Machine-learning estimates (not simulated directly).

Q: What does ML-r²SCAN+rVV10 give for the rubidium sodium calcium chloride Rb2NaCaCl5 in Cmc2_1?
A: The estimated band gap is 5.52 eV.

Q: What does ML-r2SCAN give for monoclinic TaCa$_5$Ge$_3$N$_9$ in Cm, monoclinic?
A: The estimated band gap is 2.76 eV.